Machine-learning estimates, not calculations

1. P63/mmc MnAs(10-11) on P4/mbm Nb3B2(111): estimated r2SCAN+rVV10 interfacial work of separation 3.26 J m-2
2. Cmc2₁ Al₄CO₄(010) with a P-6m2 MoC(10-10) overlayer: estimated r2SCAN+rVV10 (remark: this method failed a lab check: work of separation) interfacial work of separation 1.37 J m-2
3. Pm-3m RuAl(110) on Fm-3m TiN(100): estimated r2SCAN+rVV10 interfacial work of separation 2.75 J m-2
4. Fm-3m CoSi₂(110) with a P6/mmm LaCu₂(0001) overlayer: estimated r2SCAN+rVV10 interfacial work of separation 2.96 J m-2
5. I4/mmm Pr₂O₂Te(103) with a R-3m LiPb(01-12) overlayer: estimated r2SCAN+rVV10 (remark: this method failed a lab check: work of separation) interfacial work of separation 0.74 J m-2
6. Immm LiC(101) with a P2₁3 RuSi(110) overlayer: estimated r2SCAN+rVV10 interfacial work of separation 1.37 J m-2
7. I-42d AgAlSe₂(101) with a P6₃/mmc Zr₃Al₃C₅(0001) overlayer: estimated r2SCAN+rVV10 (remark: this method failed a lab check: work of separation) interfacial work of separation 1.33 J m-2
8. R-3c Al₂O₃(11-23) with a P4/nmm ZrSiSe(001) overlayer: estimated r2SCAN+rVV10 (remark: this method failed a lab check: work of separation) interfacial work of separation 0.59 J m-2